Predictions of a model fitted to DFT for possibly hypothetical materials:

Formula & Space group & System & Method & Remark & Result \\
\hline
Ca2GaRuSe6 & P21/c & (10-1) surface, from the bulk band edges & ML-r2SCAN & - & E$_{vac}$ − E$_{VBM}$ 5.25 eV \\
Al0.25Ga0.75Sb/InN on InAs(001) & - & - & ML-HSE06 + spin-orbit coupling & this method failed a lab check & valence-band edge of Al$_{0.25}$Ga$_{0.75}$Sb above that of InN 0.69 eV \\
Nb$_{9}$Ru$_{6}$C$_{5}$O$_{19}$ & P6$_{3}$mc, #186 & - & ML-r2SCAN & - & predicted bandgap energy 0.00 eV \\
GaZnSn$_{2}$ & P4/nmm, #129 & Sn/Zn site exchange, charge: 0 & ML-r2SCAN & - & total energy change on exchanging the positions of two nearby atoms 0.31 eV \\
ScH2 on InAlAs2(001) & - & - & ML-r²SCAN with HSE06 band edges & this method failed a lab check & φ$_{Bn}$ 0.33 eV \\
CaCrSiO$_{5}$ & C2/c, #15 & - & ML-HSE06 & - & predicted bandgap energy 1.44 eV \\
Ga$_{0.5}$Al$_{0.5}$Sb/Al$_{0.125}$Ga$_{0.875}$As$_{0.3125}$Sb$_{0.6875}$ grown on In$_{0.0625}$Al$_{0.9375}$Sb(001) & - & - & ML-HSE06 + spin-orbit coupling & this method failed a lab check & conduction-band edge of Al$_{0.125}$Ga$_{0.875}$As$_{0.3125}$Sb$_{0.6875}$ above that of Al$_{0.5}$Ga$_{0.5}$Sb -0.64 eV \\
a-Co-Si-Ta (42 at.% Si and 11 at.% Ta, balance Co) & - & - & ML-r2SCAN & a learned potential made the glass & energy of formation ΔE$_{f}$ -0.27 eV per atom \\
Cr2InC & I4/mmm & - & ML-r2SCAN & - & Drude plasma frequency calculated with r2SCAN 2.43 eV \\
CuPtO$_{3}$ & I4/m, #87 & - & ML-r2SCAN & - & ε$_{∞}$ (r2SCAN) 8.1 \\
Li$_{2}$B$_{2}$S$_{5}$ & Cmcm, #63 & substitutional Cl impurity at the S site & ML-r²SCAN+rVV10 with HSE06 band edges & further charges may be stable & (+/0) level relative to the valence band maximum 1.48 eV \\
Sc$_{4}$Ru$_{3}$Cu & P4/mmm, #123 & - & ML-r2SCAN & - & rigidity modulus 58 GPa \\
C40-structured TaSi$_{2}$(10$\bar{1}$1) with an Au(001) overlayer & - & - & ML-r²SCAN+rVV10 & this method failed a lab check & work of separation (WoS) 2.85 J/m^2 \\
NiIrGe & Pnma, #62 & - & ML-LDA & - & predicted bandgap energy 0.00 eV \\
β-AlGaO3/β-AlIn0.5Ga0.5O3 on β-Al0.5Ga1.5O3(001) & - & - & an ML model of a dielectric-dependent hybrid + spin-orbit coupling & this method failed a lab check & valence-band edge of β-AlGaO$_{3}$ above that of β-AlIn$_{0.5}$Ga$_{0.5}$O$_{3}$ -0.25 eV \\
EuPd$_{2}$Al$_{3}$ & P6/mmm, #191 & (10$\bar{1}$2) face & ML-r2SCAN & - & surface energy per unit area 1.37 J/m^2 \\
Nb$_{6}$Ga$_{9}$Cu$_{4}$B$_{2}$ & Cmcm, #63 & - & ML-r2SCAN & - & formation energy -0.39 eV per atom \\
IrGe2 & C2/m & - & ML-r2SCAN & - & predicted bandgap energy 0.00 eV \\
SnSr$_{7}$In$_{4}$Ta$_{4}$O$_{24}$ & P$\bar{4}$3m, #215 & (100) face & ML-r2SCAN & - & surface energy per unit area 1.03 J/m^2 \\
InSb$_{0.125}$As$_{0.875}$/ZnTe grown on InP(001) & - & - & ML-HSE06 + spin-orbit coupling & this method failed a lab check & conduction-band edge of ZnTe above that of InAs$_{0.875}$Sb$_{0.125}$ 1.54 eV \\
Na$_{4}$Ba$_{2}$SrAs$_{4}$ & Immm, #71 & (010) face & ML-r²SCAN+rVV10 & - & E$_{vac}$ − E$_{VBM}$ 2.53 eV \\
CaMgSi & P2$_{1}$/m, #11 & neutral vacant Ca site, Ca-rich & ML-r2SCAN & - & E$_{f}$ 2.55 eV \\
cubic TaCoSr$_2$O$_6$ & Fm$\bar{3}$m & - & ML-r²SCAN+U & without LO-TO splitting & highest Γ-point phonon frequency 885 cm⁻¹ \\
Ag$_{6}$Mo$_{10}$O$_{33}$ & P$\bar{1}$, #2 & substitutional Cu impurity at the Ag site & ML-HSE06 & further charges may be stable & (+/0) level relative to the valence band maximum 1.72 eV \\
CdSe & F$\bar{4}$3m, #216 & (110) face & ML-r²SCAN+rVV10 & - & E$_{vac}$ − E$_{VBM}$ 5.95 eV \\
RuCuZn4 & C2/m & - & ML-r2SCAN & - & predicted bandgap energy 0.00 eV \\
TaSn$_{2}$ in contact with ZnSe(001) & - & - & ML-r2SCAN & - & specific interface energy γ$_{i}$ 0.71 J/m^2 \\
BaSnMn2S6 & Pmn21 & - & ML-HSEsol & - & static ε$_{r}$ 16.3 \\
In$_{0.375}$Ga$_{0.625}$As$_{0.125}$Sb$_{0.875}$/In$_{0.4375}$Al$_{0.5}$Ga$_{0.0625}$As grown on InAs(001) & - & - & ML-HSE06 + spin-orbit coupling & this method failed a lab check & valence-band edge of In$_{0.375}$Ga$_{0.625}$As$_{0.125}$Sb$_{0.875}$ above that of In$_{0.4375}$Al$_{0.5}$Ga$_{0.0625}$As 0.76 eV \\
TlLaCr$_{2}$O$_{8}$ & P4/nnc, #126 & - & ML-r2SCAN & - & hole effective mass 3.23 m₀ \\
NiNb2Te2O10 & C2/c & - & ML-r²SCAN+U & - & hole effective mass 3.5 m₀ \\
SrAl$_{2}$O$_{4}$ & Pnma, #62 & - & ML-HSE06 & - & electronic part of the relative permittivity (ε$_{el}$) 3.28 \\